Properties predicted by machine learning (not calculations)

Q: What does ML-r2SCAN+rVV10 with HSE06 band edges give for Im-3m Na(110) on F-43m ZnS(110) (remark: this method failed a lab check)?
A: The p-type barrier height is 2.39 eV.

Task: estimate the ML-r2SCAN result for Fe1 Hf1 Mn1 Si2 Zr1 (Pmc2₁).
Answer: cell volume per atom 15.6 Å3/atom

Task: estimate the ML-r2SCAN with HSE06 band edges result for Eu on La's site in BaLa2O4 (Fd-3m) (remark: further charges may be stable).
Answer: E_CBM - E(0/-1) 1.37 eV

Q: What does ML-r2SCAN+rVV10 give for a lithium cobalt oxide (0001)/potassium selenide (110) stack?
A: The interfacial dipole is -0.87 eV.